Surrogate-model predictions

| Compound | Method | Remark | Work of separation [J/m²] |
|---|---|---|---|
| P4132 Ta3Al2C(110) on P21/c HfO2(10-1) | ML-estimated r2SCAN+rVV10 | this method failed a lab check: work of separation | 2.3 |
| Cmcm LaRh(010) on Fm-3m ScN(100) | ML-estimated r2SCAN+rVV10 | this method failed a lab check: work of separation | 0.95 |
| Mg(0001) on a tetragonal zirconia-type ZrO$_{2}$(001) substrate | ML-estimated r2SCAN+rVV10 | this method failed a lab check: a work of adhesion's change between two substrates | 0.98 |
| ZrC(100)/MgSb$_{2}$O$_{6}$(100) junction | ML-estimated r2SCAN+rVV10 | this method failed a lab check: work of separation | 1.87 |
| Ge(100)/InN(10$\bar{1}$0) junction | ML-estimated r2SCAN+rVV10 | - | 1.64 |
| SrAg$_{5}$(0001)/ZnWO$_{4}$(110) junction | ML-estimated r2SCAN+rVV10 | this method failed a lab check: work of separation | 1.51 |
| t-ZrO$_{2}$(001)/GeSb$_{2}$Te$_{4}$(0001) junction | ML-estimated r2SCAN+rVV10 | - | 0.33 |
| Bi$_{2}$Se$_{3}$O$_{10}$(100)/Bi$_{2}$O$_{3}$(10$\bar{1}$) junction | ML-estimated r2SCAN+rVV10 | - | 0.58 |
| C2/m TiO(20-1) on Pm-3m Sc3InN(100) | ML-estimated r2SCAN+rVV10 | - | 1.82 |
| ZnO$_{2}$H$_{2}$(010)/B(10$\bar{1}$1) junction | ML-estimated r2SCAN+rVV10 | - | 3.35 |
| Fm-3m TbTe(100) on P4/nmm CaHCl(001) | ML-estimated r2SCAN+rVV10 | this method failed a lab check: work of separation | 0.33 |
| Pd(100)/CsAu(110) junction | ML-estimated r2SCAN+rVV10 | this method failed a lab check: work of separation | 1.52 |
| ZrTe$_{3}$(001)/Sn(101) junction | ML-estimated r2SCAN+rVV10 | - | 0.59 |
| Ag(111) on Y-ended YB2(0001) (aluminium diboride structure) | ML-estimated r2SCAN+rVV10 | this method has passed no lab check, and failed one on pairs that react | 2.35 |
| Y$_{2}$C(0001)/WS$_{2}$(0001) junction | ML-estimated r2SCAN+rVV10 | this method failed a lab check: work of separation | 1.63 |
| MnPt(101)/TiSi$_{2}$(001) [Fddd] junction | ML-estimated r2SCAN+rVV10 | - | 3.72 |
| Ti$_{2}$AlN(10$\bar{1}$0)/ThO$_{2}$(111) junction | ML-estimated r2SCAN+rVV10 | this method failed a lab check: work of separation | 0.81 |
| YB$_{6}$(110)/orthorhombic perovskite BaTiO$_{3}$(010) junction | ML-estimated r2SCAN+rVV10 | this method failed a lab check: work of separation | 1.99 |
| Co$_{2}$Al$_{9}$(011)/Mg(10$\bar{1}$1) junction | ML-estimated r2SCAN+rVV10 | - | 1.88 |
| TlI(010)/AlN(0001)A junction | ML-estimated r2SCAN+rVV10 | - | 1.02 |
| C2/m Ta2Te3(20-1) on P-1 CaGe2O5(010) | ML-estimated r2SCAN+rVV10 | this method failed a lab check: work of separation | 0.31 |
| Au(001) on Sr-ended SrHfO3(010) (orthorhombic perovskite structure) | ML-estimated r2SCAN+rVV10 | this method failed a lab check: a work of adhesion's change between two substrates | 0.91 |
| SrSn(001)/CuAl$_{2}$(110) junction | ML-estimated r2SCAN+rVV10 | - | 1.29 |
| rhombohedral CuAlO$_{2}$(01$\bar{1}$2)/Cu$_{3}$TaSe$_{4}$(100) junction | ML-estimated r2SCAN+rVV10 | - | 0.58 |